Surrogate-model predictions

ML-estimated r2SCAN+rVV10 run on W (110) [Im-3m] on NiO (100) [Fm-3m] (remark: this method failed a lab check: work of separation) finished: work of separation = 1.33 J/m²